Approximate values: calculated results with some random noise added.

At the approximate r2SCAN+rVV10 level, the unrelaxed work of separation for monolayer HfS2 on Ag(110) is about 0.73 J/m².
The approximate r2SCAN data give the lowest energy found relative to the nearest pair (charge +2, 3.74 Å apart) for the oxygen–tin complex (ON–SnGa) in wurtzite gallium nitride as -0.41 eV.
With approximate r2SCAN, the upper bound on the migration barrier (in all three dimensions) for Si migration by the interstitial mechanism in ZnO (P63mc, wurtzite, charge +4) is about 2.8 eV.
Checked the approximate r2SCAN segregation energy at the deepest site for H dissolved in Ni at 550 K and got about -0.2 eV.
If approximate r2SCAN is used for the vacancy–hydrogen complex (V_Al–H_i) in sapphire (aluminum oxide), the resulting transition level above valence band (-1/-2) is about 1.15 eV.
The approximate r2SCAN+rVV10 with HSE06 band edges electron barrier for Fe(110) on BiOCl(001) (matlockite structure) is about -0.34 eV.
